Machine-learning estimates for real and hypothetical materials (not first-principles results).

Within ML-DFT-r2SCAN, the Na–ZnTe(001) interface is found to have an areal energy density of the interface of -2.6 J m-2.
Within ML-DD-RSH-CAM, C on Si's site in TiFeRuSi in F-43m (remark: further charges may be stable) is found to have an ε(0/1-) − E_v of 0.8 eV.
Within an ML model of a dielectric-dependent hybrid with spin–orbit coupling, the BaZr0.5Sn0.5O3–SrSnO3 heterointerface on a (001) BaSn0.25Ti0.75O3 substrate (remark: this method failed a lab check) is found to have a conduction band offset of SrSnO3 with respect to BaZr0.5Sn0.5O3 of -2.6 eV.
Within ML-r2SCAN+rVV10, the P63/mmc Ti2GaN(0001)/F-43m GaAs(111)B interface (remark: this method failed a lab check) is found to have a W_sep of 3.7 J m-2.
V_Se migration in Rb2ScUGa3Se5 in R-3m, #166 (path: the easiest) was studied in ML-r2SCAN+rVV10 on a learned potential's paths, where its migration energy equals 1.3 eV.
Within ML-r2SCAN+rVV10 with HSE06 band edges, the I4/mcm SrS2(112)/Cc Cu2GeSe3(010) heterojunction is found to have a valence band offset of SrS2 with respect to Cu2GeSe3 of -0.4 eV.
the CaZnO2 (100) surface in Pna21, #33 (from the bulk band edges) was studied in ML-DFT-HSE06, where its IP equals 5.4 eV.
La2Ag3PtAl4 in P-4m2, #115 was studied in ML-DFT-r2SCAN, where its plasma energy equals 4.3 eV.
Within ML-HSE06 with spin–orbit coupling, the AlP–Al0.0625Ga0.9375As heterointerface on a (110) AlAs0.125P0.875 substrate (remark: this method failed a lab check) is found to have a valence band offset of AlP with respect to Al0.0625Ga0.9375As of -1.3 eV.
glassy In0.11Ge0.2Sb0.44Se0.25 was studied in ML-r2SCAN with HSE06's shift (remark: a learned potential made the glass; this method failed a lab check), where its estimated Tauc band gap equals 0.3 eV.
Within ML-DFT-r2SCAN, the ZrNi2B2 (105) surface in I4/mmm, #139 is found to have a WF of 4.0 eV.
glassy Hf0.72Zn0.22Ba0.06O1.72 was studied in ML-r2SCAN+rVV10 (remark: a learned potential made the glass), where its tensile modulus equals 126 GPa.
Within ML-DFT-r2SCAN, Ca3MnF8 in I4/mmm (remark: without LO-TO splitting) is found to have a highest phonon wavenumber at q = 0 (without LO–TO splitting) of 407 cm⁻¹.
Within ML-HSE06 with spin–orbit coupling, the In0.5625Ga0.4375As0.875P0.125–AlAs0.3125Sb0.6875 heterointerface on a (110) CdSe0.75Te0.25 substrate (remark: this method failed a lab check) is found to have a conduction band offset of AlAs0.3125Sb0.6875 with respect to In0.5625Ga0.4375As0.875P0.125 of 1.4 eV.
Zr4NiZn in P-31m was studied in ML-DFT-r2SCAN, where its ΔH_f equals -0.2 eV atom⁻¹.
Within ML-DFT-r2SCAN, the Heusler ScAg2In (211) surface is found to have a WF of 3.9 eV.
Within ML-DFT-r2SCAN, V_Tl (q = 0) in LiPtTl in Pnma, #62 (Tl-rich limit) is found to have a defect formation energy of 1.2 eV.
A neutral Zr vacancy in ZrNb5 in P-3m1 (Zr-rich) was studied in ML-DFT-r2SCAN, where its defect formation energy equals 2.8 eV.
Within ML-DFT-r2SCAN, NbZnCdIn2N5 in P1 is found to have a shear modulus G of 51 GPa.
Within ML-r2SCAN+rVV10, the Hf2Sb (100) surface in I41/amd, #141 is found to have a surface energy per unit area of 1.6 J m-2.
Within ML-DFT-HSE06, the (001) surface plane of Na(H3PO4)(HSeO4) in P21, #4 (from the bulk band edges) is found to have an IP of 9.0 eV.
Within ML-DFT-r2SCAN, La4Lu6W10S45 in Cm is found to have an effective mass of electrons of 2.3 m₀.
Within ML-r2SCAN+rVV10, Rh(111) on Ta2C(01−11) (anti-CdI2 structure) (remark: this method failed a lab check) is found to have a W_sep of 4.9 J m-2.
monolayer SnS2 on AuAl2(111) was studied in ML-r2SCAN+rVV10, where its unrelaxed work of separation W_sep equals 3.1 J m-2.